Values estimated by a neural network for known or invented materials (not first-principles results).

| crystal | symmetry | case | functional | remark | result |
|---|---|---|---|---|---|
| La3AuPbS7 | P63 | - | ML-r2SCAN | without LO-TO splitting | maximum zone-center phonon frequency (no LO-TO splitting) 339 1/cm |
| Al23B50 | P-1 | (001)-oriented surface | ML-PBEsol | - | work function φ 4.5 eV |
| Tb2AuAl6Si4 | R-3m | (0001)-oriented surface | ML-r2SCAN | - | surface formation energy 1.0 J m⁻² |
| SrLaCuO3 | P1 | - | ML-r2SCAN | - | enthalpy of formation -2.6 eV/atom |